Rough figures, taken from calculations and perturbed at random.

Next is interstitial palladium (Pd_i) diffusion in bixbyite yttrium sesquioxide (q = +2, unpaired electrons: 2) (remark: If the spin changes on the way, to 0 unpaired electrons, the barrier in r2SCAN could be as low as 1.27 eV; If the spin changes on the way, to 0 unpaired electrons, the barrier in HSE06 could be as low as 1.28 eV), where approximate DFT (r2SCAN) puts the migration barrier in all three dimensions at about 1.4 eV.
For Sb_Si at the a-Ti0.50Si0.50/Si contact (plane 2, site 2, 4 Si neighbours, sample 10), we find the approximate r2SCAN (VASP, relaxed, force limit: 0.01, spin orbit: False) change in electron barrier height (ΔΦB,n) to be about -0.4 eV.
The table lists the approximate r2SCAN+rVV10 with HSE06 band edges valence band offset (ZrSe3 relative to HfSiO4) for P21/m ZrSe3(001) on I41/amd HfSiO4(101) as 1.3 eV.
Density functional theory with approximate r2SCAN+rVV10 with HSE06 band edges puts the p-type SBH for the bcc Cr (110)/cubic RbAu (110) interface (remark: this method failed a lab check: a barrier's change between two metals on one substrate) at 0.29 eV.
Q: What is the approximate DFT (r2SCAN) E_rel (lowest found at r = 5.67 Å, q = -2, zero at the nearest pair) for a complex of a boron substitutional on gallium and a copper substitutional on gallium in zinc-blende gallium monoarsenide? A: about 0.19 eV.
In the approximate HSE06 + spin-orbit coupling description of the junction between Si0.75Ge0.15625Sn0.09375 and SiGe (Ge content 53.125%) on Si0.75Ge0.25(110), the valence band offset (Si0.75Ge0.15625Sn0.09375 relative to Si0.46875Ge0.53125) is about 0.02 eV.
If you need the segregation energy per defect for a Σ19(116) boundary in tungsten with sulfur replacing the host atom at the spacious site, approximate r2SCAN (Ansatz, on a learned potential's structure, mesh ang: 32) gives -2.72 eV.
Approximate r2SCAN+rVV10 with HSE06 band edges | the rhombohedral B6As (10-11)/cubic InAs (110) interface | valence band offset (B6As relative to InAs) | -1.0 eV
In the approximate DFT (r2SCAN) description of zinc occupying germanium or silicon sites at the interface of silicon grown on (001)-oriented Si0.75Ge0.25 (1.66×10¹⁴ per cm²) (remark: the alloy is an ordered stand-in), the substitutional impurity energy in the bulk of the silicon, referenced to the principal interfacial site is about 0.3 eV.
Here the complex binding energy (> 0 is attractive) for neutral defects for Al on Zr's site next to C on O's site in monoclinic ZrO2 (P21/c) is given by approximate hybrid DFT (HSE06) as 3.6 eV.
For a SnS2/WTeS van der Waals heterostructure (remark: this method failed a lab check: barrier for holes), we find the approximate r2SCAN+rVV10 with HSE06 band edges valence band offset (WTeS relative to SnS2) to be 1.1 eV.
Property: segregation energy from bulk Si0.5Ge0.5; system: Bi substituting for Ge or Si at the interface between Si0.5Ge0.5 and the Ge(001) substrate (1.55×10¹⁴ per cm²) (remark: the alloy is an ordered stand-in); approximate hybrid DFT (HSE06) value: about 0.01 eV.
Checked the approximate DFT (r2SCAN) energy of segregation from the silicon interior to the interface for Te in place of Si at the interface of GaP on Si(001) (0.84×10¹⁴ per cm²) and got 0.0 eV.
